# Values estimated by a neural network for possibly hypothetical materials (not calculations)

ML-r2SCAN+rVV10 run on Co3Hf2C [#213], (210) surface finished: surface energy = 2.8 J/m2
ML-DFT (r2SCAN) run on Cs6Ti2O7 [#14], (10-2) surface finished: surface energy = 0.3 J/m2
ML-DFT (r2SCAN) run on Zn3Ni18Ir [#84], (121) surface finished: surface energy = 2.0 J/m2
ML-DFT (r2SCAN) run on Be3Ga2Si6O18 [P4], (210) surface finished: surface energy = 1.4 J/m2
ML-DFT (PBEsol) run on NbTi5C4 [#2], (1-11) surface finished: surface energy = 2.2 J/m2
ML-r2SCAN+rVV10 run on MgPd [#221], (100) surface finished: surface energy = 1.8 J/m2
ML-r2SCAN+rVV10 run on ThRu4Si6 [I-42m], (001) surface finished: surface energy = 2.2 J/m2
ML-DFT (r2SCAN) run on Y5Al3C4 [#127], (100) surface finished: surface energy = 1.5 J/m2
ML-DFT (r2SCAN) run on Lu5AsS4 [#71], (103) surface finished: surface energy = 0.7 J/m2
ML-DFT (r2SCAN) run on NiAg2Au8 [C2/m], (20-1) surface finished: surface energy = 1.0 J/m2
ML-r2SCAN+rVV10 run on selenium(VI) oxide [#14], (010) surface finished: surface energy = 0.2 J/m2
ML-DFT (r2SCAN) run on Hf2PbN [P63/mmc], (0001) surface finished: surface energy = 1.2 J/m2
ML-DFT (r2SCAN) run on CuTm2O4 [#63], (001) surface finished: surface energy = 1.2 J/m2
ML-DFT (r2SCAN) run on WNi [#141], (105) surface finished: surface energy = 3.0 J/m2
ML-r2SCAN+rVV10 run on AcSc2O2 [#139], (001) surface finished: surface energy = 1.1 J/m2
ML-r2SCAN+rVV10 run on Li3Mg5PbSb3 [#160], (11-20) surface finished: surface energy = 0.6 J/m2